Rough figures, taken from calculations and perturbed at random

- monoclinic ZrO2, Nb-on-Zr substitution in the first coordination shell of Ga on the Zr sublattice: approximate HSE06 CBM-referenced depth of ε(+1/0) 4.67 eV
- 4H-SiC in P63mc, B_Si substitutional defect directly beside Mg substituting for Si: approximate HSE06 (remark: B_Si–Mg_Si can rearrange into a lower defect) binding energy (positive if they attract) (B_Si(-1) + Mg_Si(+1) → B_Si–Mg_Si(0)) 0.94 eV
- HfZrO4 in Pc, complex of C replacing an O atom and Y at a Zr site, an ordered alloy: approximate HSE06 pair binding energy at total charge -2 -0.24 eV
- wurtzite GaN in P63mc, S in place of one N atom next to a Ga vacancy: approximate HSE06 (remark: S_N–v_Ga can rearrange into a lower defect) binding energy in the neutral charge state 3.92 eV
- rhombohedral YOF, +4 state of C(i): approximate r2SCAN (remark: In r2SCAN a form with the displaced host atom further from the guest, or the host further rearranged, lies up to 0.2 eV below the lowest compact form; In r2SCAN the search met a form with two or more host atoms on other elements' sites, 1.8 eV under the path's top) energy barrier for diffusion (excluding formation) (within the (0 0 1) plane) 1.88 eV
- hexagonal BN, nearest-neighbour configuration of substitutional B on the N site and substitutional B on the N site: approximate HSE06 distance of the -1/-2 level below the conduction band 0.27 eV
- theta-Al2O3 in C2/m, F_O-Hf_Al complex: approximate HSE06 binding energy (positive if they attract) (Fermi level at the conduction band's bottom) 1.92 eV
- HfO2 in Pca21, Y on Hf's site next to interstitial H: approximate HSE06 ε(0/-2) above the valence band maximum 3.78 eV
- zinc-blende ZnSe in F-43m, nearest-neighbor pair of a V_Zn vacancy and the zinc vacancy: approximate HSE06 (remark: v_Zn–v_Zn(0) can rearrange into a lower defect; the host may rearrange around v_Zn–v_Zn(0); v_Zn–v_Zn can rearrange into a lower defect) energy released by the reaction v_Zn(0) + v_Zn(0) → v_Zn–v_Zn(0) 1.52 eV
- alpha-quartz SiO2 in P3221, nearest-neighbor pair of hafnium at a silicon site and a germanium atom occupying a silicon site: approximate HSE06 binding energy associated with Ge_Si(0) + Hf_Si(0) → Ge_Si–Hf_Si(0) -0.09 eV
- beta-Ga2O3, Be on Ga's site next to S on O's site: approximate HSE06 thermodynamic charge transition level (+1/-1) from the valence band 2.27 eV
- wurtzite ZnO, Li_Zn-Si_Zn complex: approximate HSE06 (remark: a level of Li_Zn(0) may be missing; Li_Zn probably holds its hole too weakly here) binding energy in the neutral charge state 4.2 eV
- w-AlN, 1NN complex of S substituting for N with the Al vacancy: approximate HSE06 (remark: S_N–v_Al can rearrange into a lower defect; v_Al can rearrange into a lower defect) complex binding energy, S_N(+1) + v_Al(-2) → S_N–v_Al(-1) 3.12 eV
- β-Si3N4, Si_N-O_i pair: approximate HSE06 (remark: Si_N–O_i can rearrange into a lower defect) binding energy with pair and constituents neutral 3.94 eV
- silicon, Bi on Si's site next to interstitial Si: approximate HSE06 transition level above valence band (0/-1) 0.89 eV
- zinc-blende GaAs, nearest-neighbor pair of substitutional Zn on the Ga sublattice and a Cu_Ga substitution: approximate HSE06 energy released by the reaction Cu_Ga(-1) + Zn_Ga(-1) → Cu_Ga–Zn_Ga(-2) 0.2 eV